Task: estimate the ML-r2SCAN result for tetragonal BaCa₁₂La₂Sn₆Au₁₃ (P4̄m2).
Answer: permittivity at 633 nm (ε2) 15.2

Task: estimate the ML-r2SCAN result for CaMgZn17 (R3m).
Answer: permittivity at 633 nm (ε2) 33.5

Q: What does ML-r2SCAN give for trigonal Au₄Ga₃Si₃ (P3m1)?
A: The permittivity at 633 nm (ε2) is 27.2.

Task: estimate the ML-r2SCAN result for orthorhombic Ba₂GePt₄Sn₃ (Pmn2₁).
Answer: permittivity at 633 nm (ε2) 13.9

Task: estimate the ML-r2SCAN result for Ti3Zr2B6 (Cmmm).
Answer: permittivity at 633 nm (ε2) 16.8

Q: What does ML-r2SCAN give for Pt7Rh (Fm-3m)?
A: The permittivity at 633 nm (ε2) is 23.3.

Q: What does ML-r2SCAN give for Sr2Sc2CuSi4Pd4Pt (P-4m2)?
A: The permittivity at 633 nm (ε2) is 12.3.

Q: What does ML-r2SCAN give for cubic MgAgPd (F4̄3m)?
A: The permittivity at 633 nm (ε2) is 7.1.